{"formula": "Sc3AuO6", "sg": "P2/m", "xc": "ML-DFT-r2SCAN", "mean sound speed [km/s]": 3.59}